These calculated values have been blurred a little, so none is exact

Formula; Symmetry; System; Functional; Remark; Result
tetragonal SrTiO3; I4/mcm; vacant oxygen site next to a vacancy on the titanium site; approximate HSE06; "sensitive to the host's soft mode; the perfect host can distort, which the reference lacks; v_Ti can rearrange into a lower defect"; binding energy (positive if they attract) (v_O(+2) + v_Ti(-4) → v_O–v_Ti(-2)) 1.45 eV
bulk hexagonal BN; -; B on N's site next to Be on B's site; approximate HSE06; "B_N–Be_B(+3) may not be converged; B_N–Be_B(+1) may not be converged"; +3/+1 charge-state transition energy above the VBM 1.21 eV
3C-SiC; F-43m; single C vacancy paired with O occupying one C site at nearest-neighbour distance; approximate HSE06; -; binding energy of the +2 complex 0.91 eV
InGaZnO4; P2/m; Hf substituting for In next to Zn substituting for Ga, an ordered alloy; approximate HSE06; -; CBM-referenced depth of ε(+1/0) 2.92 eV
monoclinic HfO2; P21/c; single Ta atom replacing Hf and the Al-on-Hf substitution on neighbouring sites; approximate HSE06; -; binding energy in the neutral charge state 4.5 eV
diamond-cubic Ge; -; 1NN complex of P on the Ge sublattice with the V_Ge defect; approximate HSE06; -; equilibrium binding energy at mid-gap 1.12 eV
α-SnO; P4/nmm; N at an O site paired with a missing O atom; approximate HSE06; -; +1/-1 ionization level above the VBM 0.67 eV
alpha-quartz GeO2; -; Si_Ge-Y_Ge complex; approximate HSE06; "Si_Ge–Y_Ge can rearrange into a lower defect; the host may rearrange around Si_Ge–Y_Ge(+1)"; E(+1/0) − E_VBM 0.39 eV